## triclinic CuZnCr2O8 (P-1)
ML-r2SCAN+U+rVV10 results
μ_0M: 0.029 T

## Sr3Ni2GeSi3O15 (Cmmm)
ML-r2SCAN meta-GGA results
μ_0M: 0.007 T

## rhombohedral Ac4Co3SbO12 (R-3)
ML-r2SCAN+U results
μ_0M: 0.217 T

## CoZr5Ti4V2N12 (P4mm)
ML-r2SCAN meta-GGA results
μ_0M: 0.001 T